Sr₂MgP₂ in Cmc2₁
functional: ML-r2SCAN+rVV10 and r2SCAN
size of hydrostatic d: 1.58 pC/N

HgMnIn₄S₈ in Cm
functional: ML-r2SCAN+rVV10 and PBEsol+U
size of hydrostatic d: 4.09 pC/N

PdMo₇Se₁₆ in P1
functional: ML-r2SCAN+rVV10 and r2SCAN
size of hydrostatic d: 2.76 pC/N

K₃BiO₃ in I-43m
functional: ML-r2SCAN meta-GGA
size of hydrostatic d: 0.03 pC/N

La₅Sc₅In₈O₃₂ in P1
functional: ML-r2SCAN+U and PBEsol+U
size of hydrostatic d: 2.23 pC/N

VZn₃In₃Ag₆S₁₃ in C2
functional: ML-r2SCAN+rVV10 and r2SCAN
size of hydrostatic d: 0.21 pC/N

CoInSeO₆ in P4₂nm
functional: ML-r2SCAN+U
size of hydrostatic d: 0.39 pC/N

AlTaO₄ in I4₁md
functional: ML-r2SCAN meta-GGA
size of hydrostatic d: 0.75 pC/N

K3TiGeSbS4O in C2
functional: ML-r2SCAN meta-GGA
size of hydrostatic d: 6.69 pC/N

Cd₁₁Ag₆Ge₃Te₂S₁₈ in Pc
functional: ML-r2SCAN+rVV10 and r2SCAN
size of hydrostatic d: 0.98 pC/N

CdAl₄P₄O in R3m
functional: ML-r2SCAN meta-GGA
size of hydrostatic d: 0.72 pC/N

LuY3O6 in C2
functional: ML-r2SCAN and HSE06
size of hydrostatic d: 0.25 pC/N

ZnAl2Se3Te in P1
functional: ML-r2SCAN meta-GGA
size of hydrostatic d: 0.39 pC/N

CdGaSbSe in R3m
functional: ML-r2SCAN+rVV10 and r2SCAN
size of hydrostatic d: 0.63 pC/N

GaNd₂N₃ in Cm
functional: ML-r2SCAN meta-GGA
size of hydrostatic d: 3.62 pC/N

TaSe(SeH) in Pm
functional: ML-r2SCAN meta-GGA
size of hydrostatic d: 5.81 pC/N

BeZn₂P₆ in P2₁
functional: ML-r2SCAN meta-GGA
size of hydrostatic d: 0.53 pC/N

Hg₂SnS₄ in I-4
functional: ML-r2SCAN+rVV10 and r2SCAN
size of hydrostatic d: 0.00 pC/N

wurtz-stannite Li₂CdSnS₄
functional: ML-r2SCAN+rVV10 and r2SCAN
size of hydrostatic d: 0.61 pC/N

Li₂EuGeSe₂S₂ in C2
functional: ML-r2SCAN meta-GGA
size of hydrostatic d: 1.13 pC/N

ordered CuVSe₁.₅S₀.₅ in C2
functional: ML-r2SCAN meta-GGA
size of hydrostatic d: 0.83 pC/N

CuGaGeS₄ in I-4
functional: ML-r2SCAN meta-GGA
size of hydrostatic d: 0.02 pC/N

Ga2CO in P-4m2
functional: ML-r2SCAN meta-GGA
size of hydrostatic d: 0.08 pC/N

Al₃PSe₃ in Cm
functional: ML-r2SCAN+rVV10 and r2SCAN
size of hydrostatic d: 1.93 pC/N